# Properties predicted by machine learning for known or invented materials (not simulated directly)

stack with a mixed oxide of barium (50%) and germanium (50%) between amorphous SiO2 and amorphous HfO2
functional: ML-DFT-r2SCAN
remark: a learned potential made the glass; this method failed a lab check; the HfO2 is largely crystalline
threshold voltage shift ΔVth: -0.80 V

a-SiO2/a-HfO2 (Nb oxide layer, 3.6×10¹⁴ cations cm⁻²)
functional: ML-DFT-r2SCAN
remark: a learned potential made the glass; this method failed a lab check; the HfO2 is largely crystalline
threshold voltage shift ΔVth: -0.24 V

stack with a mixed oxide of gadolinium (75%) and barium (25%) between amorphous SiO2 and amorphous HfO2
functional: ML-DFT-r2SCAN
remark: a learned potential made the glass; this method failed a lab check; the HfO2 is largely crystalline
threshold voltage shift ΔVth: -0.75 V

stack with a mixed oxide of vanadium (50%) and indium (50%) between amorphous SiO2 and amorphous HfO2
functional: ML-DFT-r2SCAN
remark: a learned potential made the glass; this method failed a lab check; the HfO2 is largely crystalline
threshold voltage shift ΔVth: -0.15 V